Approximate values from a learned model for known or invented materials (not first-principles results)

When Ca4Ge12PdPt3 in #115 is calculated with ML-PBEsol with spin–orbit coupling, the resistivity ρ at 300 K is 49 micro-ohm cm. When ZnLa3O in #221 is calculated with ML-r2SCAN+rVV10, the shear modulus μ is 38 GPa. We ran ML-r2SCAN+rVV10 on Tl(10-10)/1L InSe and found that its unrelaxed work of adhesion is 0.4 J m-2. We ran ML-r2SCAN with HSE06 band edges on the ZnTe(001)–Rh2P interface (remark: this method failed a lab check) and found that its electron barrier height is 1.4 eV. When a dilute Rh impurity in Ru in #194 is calculated with ML-r2SCAN meta-GGA, the heat of solution ΔH_sol from the pure element is 0.0 eV. When IrPdTh2 in #225 is calculated with ML-r2SCAN meta-GGA, the predicted energy band gap is 0.0 eV. When the (12-2) surface of Na3CdSbO5 in P-1 is calculated with ML-r2SCAN meta-GGA, the ionization potential (IP) is 4.9 eV. When a (001)-oriented BaO2H2 surface in #62 (from the bulk band edges) is calculated with ML-HSE06 hybrid DFT, the ionization potential (IP) is 6.0 eV. We ran ML-r2SCAN meta-GGA on Sc9MgZr2 in P4/mmm and found that its plasma energy ħω_p is 1.9 eV. We ran ML-r2SCAN+rVV10 on NiSi2(111)/1L BiOCl and found that its unrelaxed work of adhesion is 0.3 J m-2. When Pm-3m RuAl(110) on Pbcn Rh2S3(100) is calculated with ML-r2SCAN+rVV10 (remark: this method failed a lab check), the work per unit area to separate the interface into two free surfaces is 2.6 J m-2. When a (2-1-14)-oriented Ca2GeBr6 surface in #162 (from the bulk band edges) is calculated with ML-HSE06 hybrid DFT, the ionization potential (IP) is 7.0 eV. We ran ML-HSE06 with spin–orbit coupling on In0.8125Ga0.1875As/AlAs on InP(110) (remark: this method failed a lab check) and found that its ΔE_v (In0.8125Ga0.1875As relative to AlAs) is 0.5 eV. When Mo5Er3Rb9Cl27 in #12 is calculated with ML-r2SCAN+U+rVV10, the formation enthalpy is -2.0 eV/atom. When Y5CN4 in #166 is calculated with ML-r2SCAN meta-GGA, the resistivity ρ at 300 K is 62 micro-ohm cm. When the (0001) surface of YAl12 in P63/m is calculated with ML-r2SCAN meta-GGA, the specific surface energy is 0.9 J m-2.